We used a machine-learned model to estimate what the named method would give for every value below; these are not calculations or measurements. Some random noise has been added.

Method: ML-predicted HSE06; property: incremental interstitial binding energy; structure: the Co_i defect trapped by a vacancy decorated with one Sn on adjacent substitutional sites in germanium (remark: all defects neutral); value: 3.1 eV.
Note that the ML-predicted HSE06 interstitial detachment energy (cost of moving the added interstitial far from the cluster, all species neutral) for interstitial W added to a monovacancy with one S substituted in its first shell in Si is about 2.6 eV.
In this work, the trapping energy (energy released when the neutral cluster binds one more neutral interstitial) for S at an interstitial site trapped by a vacancy with three S on neighbouring lattice sites in Ge at the ML-predicted HSE06 level is 2.0 eV.
Q: What is the ML-predicted HSE06 interstitial trapping energy (energy before capture minus energy after, neutral charge states throughout) for the C interstitial trapped by a vacant site bordered by four Sb in substitutional positions in Ge? A: 0.63 eV.
Turning to the nearest-neighbour configuration of Sb occupying one Ge site and interstitial Ag in germanium, the ML-predicted HSE06 neutral complex binding energy amounts to 0.0 eV.
